Surrogate-model predictions for real and hypothetical materials

compound & space group & theory & result \\
\hline
R$\bar{3}$m CuGaO$_2$(01$\bar{1}$2) on C2/c BiVO$_4$(010) & - & ML-r2SCAN+rVV10 with HSE06 band edges & band offset CBM(CuGaO$_2$) − CBM(BiVO$_4$) 1.0 eV \\
NaCa$_3$BiO$_6$ & #167 & ML-r²SCAN & vibrational Helmholtz energy A$_{vib}$ at 100 K 52 meV per atom \\
Al$_9$Zn$_6$Cr$_5$ & #217 & ML-r²SCAN & width of the largest phonon bandgap 13 1/cm \\
SmF$_3$ & #221 & ML-r²SCAN & sum of IR intensities 1193 km/mol \\